ML estimates for known or invented materials

formula  space group  system  theory  remark  result
Cu₂H₈Hf₁₄OS₆  C2/c, no. 15  neutral vacancy on the copper sublattice (V_Cu), Cu-rich  ML-r2SCAN+rVV10  -  formation energy 1.0 eV
rhombohedral YOF(0001)/cubic SrTiO₃(100), coincidence cell 2  -  -  ML-r2SCAN+rVV10 with HSE06 band edges  -  valence offset (film less substrate) -0.5 eV
Co₂Cr₉Ir  P4/mmm, no. 123  -  ML-HSE06  -  estimated band gap 0.0 eV
BaO₉TeW₂  P2₁, no. 4  niobium incorporated on the tungsten sublattice (Nb_W), in the growth that favours it most  ML-r2SCAN with HSE06 band edges  further charges may be stable  formation energy with Fermi level in mid gap 1.0 eV
Cd₃₂S₇Se₂₄Te  Pnma, no. 62  -  ML-r²SCAN  -  mean linear thermal expansion at 300 K 4 ppm/K
Gd3Si5 on ZnO(10-10)  -  -  ML-r2SCAN with HSE06 band edges  this method failed a lab check; 4f levels left out  electron barrier -0.3 eV
FeMn₅  C2/m, no. 12  -  ML-r²SCAN  without LO-TO splitting  highest zone-center phonon 271 cm⁻¹
HfO₂ with a TaBa metal gate, interfacial oxygen 7 nm⁻²  -  -  ML-r²SCAN  a learned potential made the glass; this method failed a lab check  effective work function 3.3 eV
AuInMg₆  P6̄m2, no. 187  -  ML-r²SCAN  -  shear modulus 24 GPa
BaGe₂N₂O₂  Cmc2₁, no. 36  -  ML-r²SCAN  -  electronic permittivity 3.9
amorphous SiO₂–ZrO₂–Al₂O₃ (69.9 mol% SiO₂, 22.6 mol% ZrO₂, 7.5 mol% Al₂O₃)  -  -  ML-r2SCAN+rVV10  a learned potential made the glass  formation energy -3.1 eV/atom
C₈H₆O₂N₂Se₄  P1̄, no. 2  -  ML-r2SCAN+rVV10  -  hole mass 2.2 m_e
Al₂O₃ with a crystalline W₃Ta metal gate  -  -  ML-r²SCAN  a learned potential made the glass  unrelaxed work of separation 2.8 J/m²
amorphous K48Al32Y20 oxide  -  -  ML-r2SCAN+rVV10  a learned potential made the glass  density 3.3 g/cm³
film of ScGa₂ on β-Ga₂O₃(2̄01)  -  -  ML-r²SCAN  -  interface energy -1.3 J/m²
Ni3Zn2P  R-3m  (01-12) surface  ML-r2SCAN+D4  -  work function 4.6 eV
CaSnO₃/SrSnO₃ heterojunction grown on PrScO₃(001)  -  -  an ML model of a dielectric-dependent hybrid + SOC  this method failed a lab check  hole barrier from the first layer into the second 0.0 eV
Ni4Se3S  Pmn21  -  ML-r²SCAN  -  bulk modulus 86 GPa
1L-WSSe (S side down) contacted by CoSi₂(110)  -  -  ML-r2SCAN+rVV10  -  unrelaxed work of separation 0.6 J/m²
AmB₄O₇  Pmn2₁, no. 31  neutral vacancy on the oxygen sublattice (V_O), O-rich  ML-r²SCAN  -  formation energy 6.1 eV
As₂Ca₄O  I4mm, no. 107  -  ML-HSE06  -  electronic permittivity 6.7
BiMn₂O₆Pu  R3̄, no. 148  -  ML-r²SCAN  -  electron effective mass 7 electron masses
InO₈Ra₄Sb  C2/m, no. 12  at 300 K  ML-r²SCAN  -  isotopically pure lattice thermal conductivity 2.4 W/(m K)
HfMg2GeB6  P3m1  (11-20) surface  ML-RPBE  -  adsorption energy of CO by RPBE -1.5 eV